Estimates for ideal, clean interfaces

Calculations on a film of Cr$_{3}$C (010) on HoHg (110) with surrogate r²SCAN+rVV10 yield a work of separation of 3.5 J/m². With surrogate r²SCAN+rVV10, we obtain for a film of Pt$_{3}$Si (10$\bar{1}$) on barium orthovanadate (01$\bar{1}$2) (remark: this method failed a lab check: work of separation) a work of separation of 1.3 J/m². With surrogate r²SCAN+rVV10, we obtain for a film of titanium (0001) on sodium iodide (110) (remark: this method failed a lab check: work of separation) a work of separation of 0.8 J/m². With surrogate r²SCAN+rVV10, we obtain for a film of copper (100) on zirconium dichloride (0001) (remark: this method failed a lab check: work of separation) a work of separation of 0.4 J/m². With surrogate r²SCAN+rVV10, we obtain for the lithium (110)/Al-terminated 211 MAX-structured Nb$_{2}$AlC (0001) interface (remark: this method has passed no lab check, and failed one on pairs that react) a work of separation of 2.1 J/m². With surrogate r²SCAN+rVV10, we obtain for Fm-3m HfB12(111) on P63/mmc Ti3SiC2(0001) a work of separation of 8.3 J/m². With surrogate r²SCAN+rVV10, we obtain for the silver (111)/rock salt-structured sodium chloride (001) interface (remark: this method failed a lab check: a work of adhesion's change between two substrates) a work of separation of 0.4 J/m². With surrogate r²SCAN+rVV10, we obtain for a film of Pd$_{3}$S (001) on niobium diarsenide (20$\bar{1}$) a work of separation of 2.4 J/m². Calculations on a film of AuSn (10$\bar{1}$1) on wurtzite copper(I) iodide (10$\bar{1}$0) with surrogate r²SCAN+rVV10 (remark: this method failed a lab check: work of separation) yield a work of separation of 0.6 J/m². Calculations on a film of Co$_{2}$FeSi (111) on barium hydride iodide (001) with surrogate r²SCAN+rVV10 (remark: this method failed a lab check: work of separation) yield a work of separation of 0.5 J/m². Calculations on a film of LaMg$_{2}$ (110) on dinickel silicide (001) with surrogate r²SCAN+rVV10 yield a work of separation of 3.5 J/m². With surrogate r²SCAN+rVV10, we obtain for a film of barium magnesium tungstate (111) on zinc chromite (111) a work of separation of 1.7 J/m². Calculations on a film of Ba$_{2}$ZnN$_{2}$ (001) on digallium pentatelluride (121) with surrogate r²SCAN+rVV10 yield a work of separation of 0.8 J/m². Calculations on a film of Nb$_{3}$Si$_{2}$ (100) on lead telluride (110) with surrogate r²SCAN+rVV10 (remark: this method failed a lab check: work of separation) yield a work of separation of 2 J/m². With surrogate r²SCAN+rVV10, we obtain for the scandium (0001)/titanium disilicide (010) (C49 type) interface (remark: this method has passed no lab check, and failed one on pairs that react) a work of separation of 3.3 J/m². With surrogate r²SCAN+rVV10, we obtain for a film of calcium sulfate (001) on phosphorus (010) a work of separation of 0.2 J/m². With surrogate r²SCAN+rVV10, we obtain for Ag(111) on Y2SiO5(001) (X2 oxyorthosilicate structure) (remark: this method failed a lab check: a work of adhesion's change between two substrates) a work of separation of 0.7 J/m². Calculations on Fd-3m LuRh2(110) on Pnma Ni2Si(100) with surrogate r²SCAN+rVV10 yield a work of separation of 4.2 J/m². Calculations on a film of BaPd (010) on NbIr (110) with surrogate r²SCAN+rVV10 yield a work of separation of 1.9 J/m². With surrogate r²SCAN+rVV10, we obtain for a film of Nb$_{3}$Se$_{4}$ (10$\bar{1}$0) on vanadium monoboride (010) a work of separation of 2.4 J/m². Calculations on P42/ncm AuBr(001) on P21/m V2O5(001) with surrogate r²SCAN+rVV10 yield a work of separation of 0.2 J/m². Calculations on R-3m B(11-20) on Pna21 BeSiN2(010) with surrogate r²SCAN+rVV10 yield a work of separation of 3 J/m². Calculations on a film of scandium monoselenide (100) on indium monotelluride (100) with surrogate r²SCAN+rVV10 yield a work of separation of 0.9 J/m². Calculations on a film of dimolybdenum carbide (101) on germanium selenide (100) with surrogate r²SCAN+rVV10 (remark: this method failed a lab check: work of separation) yield a work of separation of 2.1 J/m².